Estimates for ideal, clean interfaces

| crystal | method | remark | work of separation [J/m²] |
|---|---|---|---|
| P63/mmc Zr(10-11) on I-42d AgGaTe2(101) | ML-r²SCAN+rVV10 | this method failed a lab check: work of separation | 2.38 |
| orthorhombic zirconium digermanide (021)/cubic cesium bromide (110) | ML-r²SCAN+rVV10 | this method failed a lab check: work of separation | 0.31 |